Surrogate-model predictions

Calculations on the V_Ga-Be_i complex in wurtzite GaN with ML-predicted HSE06 (remark: shallow levels aren't counted) yield a ε(+1/0) referenced to the valence band edge of 0.61 eV.

Calculations on substitutional Fe on the Ti site and the Be_i defect side by side in tetragonal SrTiO3 (I4/mcm) with estimated HSE06 (remark: shallow levels aren't counted) yield a +2/+1 charge-state transition energy above the VBM of 0.87 eV.

Calculations on C occupying one Cd site as a nearest neighbour of Sn on the Cd sublattice in sphalerite-type CdTe with ML-estimated HSE06 (remark: shallow levels aren't counted) yield a location of ε(+2/0) above the valence band edge of 0.92 eV.

Calculations on F on O's site next to Nb on Sc's site in cubic Sc2O3 (Ia-3) with estimated HSE06 (remark: shallow levels aren't counted) yield a E(-2/-3) − E_VBM of 5.68 eV.

With ML-estimated HSE06, we obtain for the first-neighbour pair formed by Na occupying one Si site and Na substituting for Si in hafnon, HfSiO4 (remark: shallow levels aren't counted) a E(-4/-5) − E_VBM of 3.62 eV.

With ML-HSE06, we obtain for the 1NN complex of an interstitial Li atom with the Bi-on-Ge substitution in α-Ge (remark: shallow levels aren't counted) a (+2/0) level measured from the valence band maximum of 0.58 eV.

With ML-HSE06, we obtain for the Mn_La-Nb_La pair in A-type La2O3 (remark: shallow levels aren't counted) a +4/+3 level, VBM-referenced of 0.59 eV.

Calculations on the Na_B-V_B complex in h-BN (P63/mmc) with ML-estimated HSE06 (remark: shallow levels aren't counted) yield a -1/-2 thermodynamic level (from VBM) of 3.27 eV.

With ML-estimated HSE06, we obtain for a F interstitial paired with interstitial O in C (Fd-3m) (remark: shallow levels aren't counted) a -1/-3 level, VBM-referenced of 5.11 eV.

With ML-predicted HSE06, we obtain for F on O's site next to Na on Hf's site in monoclinic HfO2 (remark: shallow levels aren't counted) a +1/0 thermodynamic level (from VBM) of 0.61 eV.

Calculations on the nearest-neighbour pair of the W_Al substitutional defect and B substituting for Al in α-Al2O3 with estimated HSE06 (remark: shallow levels aren't counted) yield a thermodynamic +3/+2 level above the valence band of 2.64 eV.

With ML-HSE06, we obtain for C on S's site next to Sc on W's site in bulk 2H-WS2 (remark: shallow levels aren't counted) a 0/-1 ionization level above the VBM of 0.2 eV.

With surrogate HSE06, we obtain for the nearest-neighbour configuration of one H atom in an interstitial position and Se on the O sublattice in α-quartz GeO2 (P3121) (remark: shallow levels aren't counted) an energy of the +1/-1 transition above the valence band top of 4.57 eV.

Calculations on Li on Zn's site next to Te on O's site in wurtzite ZnO with ML-estimated HSE06 (remark: shallow levels aren't counted) yield a thermodynamic 0/-1 level above the valence band of 1.44 eV.

With ML-predicted HSE06, we obtain for the F_As-In_Ga pair in zinc-blende GaAs (F-43m) (remark: shallow levels aren't counted) a transition level above valence band (0/-2) of 1.29 eV.

With ML-estimated HSE06, we obtain for the nearest-neighbour configuration of the Ca_Be substitutional defect and the V_Be defect in wurtzite BeO (remark: shallow levels aren't counted) a -1/-2 thermodynamic level (from VBM) of 2.84 eV.

Calculations on a vacancy on the O sublattice directly beside W substituting for Ce in ceria (CeO2) with ML-estimated HSE06 (remark: shallow levels aren't counted) yield an energy of the 0/-1 transition above the valence band top of 3.3 eV.

With ML-estimated HSE06, we obtain for Ti occupying one Ga site as a nearest neighbour of In on the Ga sublattice in zinc-blende GaP (F-43m) (remark: shallow levels aren't counted) a ε(+1/0) − E_V of 1 eV.

With ML-estimated HSE06, we obtain for an empty N lattice site paired with a single Te atom replacing N at nearest-neighbour distance in w-AlN (remark: shallow levels aren't counted) a thermodynamic +3/+2 level above the valence band of 0.51 eV.

Calculations on a complex of fluorine substituting for carbon and fluorine at a carbon site in 4H-SiC with ML-estimated HSE06 (remark: shallow levels aren't counted) yield a ε(0/-1) − E_V of 3.11 eV.

Calculations on the C_O-F_i complex in anatase TiO2 (I41/amd) with estimated HSE06 (remark: shallow levels aren't counted) yield a ε(+4/+3) referenced to the valence band edge of 2.24 eV.

With ML-predicted HSE06, we obtain for Ga on Mg's site next to Hf on Mg's site in MgO (Fm-3m) (remark: shallow levels aren't counted) a ε(+1/0) referenced to the valence band edge of 5.68 eV.

With ML-HSE06, we obtain for a single Se atom replacing O in the first coordination shell of K substituting for Si in α-quartz SiO2 (remark: shallow levels aren't counted) a +2/+1 charge-state transition energy above the VBM of 1.79 eV.

With estimated HSE06, we obtain for a Ga_P substitution paired with Zr at an In site in zinc-blende InP (remark: shallow levels aren't counted) a transition level for 0/-1 relative to the VBM of 0.8 eV.